{"compound": "cubic BaO(100)/rhombohedral Bi2Se3(0001) junction", "method": "ML-r²SCAN+rVV10 with HSE06 band edges", "VBO (BaO relative to Bi2Se3) [eV]": 0.47}
{"compound": "tetragonal Cu2ZnSiTe4(001)/cubic GaAs(100) junction", "method": "ML-r²SCAN+rVV10 with HSE06 band edges", "VBO (Cu2ZnSiTe4 relative to GaAs) [eV]": -0.52}
{"compound": "R-3m CsICl2(01-12) on Pnma Mg2SiO4(010)", "method": "ML-r²SCAN+rVV10 with HSE06 band edges", "VBO (CsICl2 relative to Mg2SiO4) [eV]": 1.00}
{"compound": "rhombohedral double perovskite Ba2BiSbO6(01-12)/rhombohedral AgScO2(01-12) junction, coincidence cell 2", "method": "ML-r²SCAN+rVV10 with HSE06 band edges", "VBO (Ba2BiSbO6 relative to AgScO2) [eV]": 0.79}
{"compound": "orthorhombic perovskite BaTiO3(100)/monoclinic Al2O3(100) junction", "method": "ML-r²SCAN+rVV10 with HSE06 band edges", "VBO (BaTiO3 relative to Al2O3) [eV]": -0.17}
{"compound": "Pcca BiGaO3(100) on F-43m InP(100), fit 2", "method": "ML-r²SCAN+rVV10 with HSE06 band edges", "VBO (BiGaO3 relative to InP) [eV]": -1.52}
{"compound": "I4/mmm Ba3In2O6(001) on F-43m ThNiSn(110)", "method": "ML-r²SCAN+rVV10 with HSE06 band edges", "VBO (Ba3In2O6 relative to ThNiSn) [eV]": -2.25}
{"compound": "B1 LiH(100)/TeTiO3(100) (P4mm) junction", "method": "ML-r²SCAN+rVV10 with HSE06 band edges", "VBO (LiH relative to TeTiO3) [eV]": 0.21}
{"compound": "cubic SrF2(110)/orthorhombic inverse perovskite Sr3SiO(001) junction, coincidence cell 2", "method": "ML-r²SCAN+rVV10 with HSE06 band edges", "VBO (SrF2 relative to Sr3SiO) [eV]": -7.23}
{"compound": "Pnma LaFeO3(100) on Fm-3m RbI(100)", "method": "ML-r²SCAN+rVV10 with HSE06 band edges", "VBO (LaFeO3 relative to RbI) [eV]": -0.03}
{"compound": "tetragonal ZnF2(101)/hexagonal MoTe2(0001) junction, coincidence cell 2", "method": "ML-r²SCAN+rVV10 with HSE06 band edges", "VBO (ZnF2 relative to MoTe2) [eV]": -4.26}
{"compound": "cubic GaSb(110)/hexagonal ZnO(11-20) junction", "method": "ML-r²SCAN+rVV10 with HSE06 band edges", "VBO (GaSb relative to ZnO) [eV]": 2.43}
{"compound": "trigonal GeO2(10-11)/bixbyite Ho2O3(110) junction", "method": "ML-r²SCAN+rVV10 with HSE06 band edges", "remark": "4f levels left out", "VBO (GeO2 relative to Ho2O3) [eV]": -1.38}
{"compound": "t-ZrO2(001)/tetragonal SrAu2O4(101) junction", "method": "ML-r²SCAN+rVV10 with HSE06 band edges", "VBO (ZrO2 relative to SrAu2O4) [eV]": -1.41}
{"compound": "P-6m2 GaSe(0001) on P63mc GaN(11-20)", "method": "ML-r²SCAN+rVV10 with HSE06 band edges", "VBO (GaSe relative to GaN) [eV]": 0.85}
{"compound": "orthorhombic V2MoO8(010)/trigonal CuScS2(11-20) junction", "method": "ML-r²SCAN+rVV10 with HSE06 band edges", "VBO (V2MoO8 relative to CuScS2) [eV]": -1.66}
{"compound": "olivine-type BeAl2O4(100)/orthorhombic LaOS(110) junction", "method": "ML-r²SCAN+rVV10 with HSE06 band edges", "VBO (BeAl2O4 relative to LaOS) [eV]": -2.94}
{"compound": "monoclinic Ag2SiS3(10-1)/tetragonal CuInSe2(110) junction", "method": "ML-r²SCAN+rVV10 with HSE06 band edges", "VBO (Ag2SiS3 relative to CuInSe2) [eV]": -0.85}
{"compound": "B1 NaH(100)/orthorhombic Si2N2O(110) junction", "method": "ML-r²SCAN+rVV10 with HSE06 band edges", "VBO (NaH relative to Si2N2O) [eV]": 0.57}
{"compound": "P3121 GeO2(10-10) on P4mm BaTiO3(100)", "method": "ML-r²SCAN+rVV10 with HSE06 band edges", "VBO (GeO2 relative to BaTiO3) [eV]": -1.32}
{"compound": "orthorhombic K2Se3(010)/tetragonal Pb2ZrTiO6(110) [perovskite (100)] junction", "method": "ML-r²SCAN+rVV10 with HSE06 band edges", "VBO (K2Se3 relative to Pb2ZrTiO6) [eV]": 0.81}
{"compound": "hexagonal Si3N4(10-10)/orthorhombic Zn2SnO4(011) [spinel (111)] junction", "method": "ML-r²SCAN+rVV10 with HSE06 band edges", "VBO (Si3N4 relative to Zn2SnO4) [eV]": 1.04}
{"compound": "hexagonal MoSe2(0001)/mullite-type Bi2Al4O9(100) junction", "method": "ML-r²SCAN+rVV10 with HSE06 band edges", "VBO (MoSe2 relative to Bi2Al4O9) [eV]": 0.39}
{"compound": "cubic CdS(110)/β-Li3Sb(110) junction, coincidence cell 2", "method": "ML-r²SCAN+rVV10 with HSE06 band edges", "VBO (CdS relative to Li3Sb) [eV]": -2.10}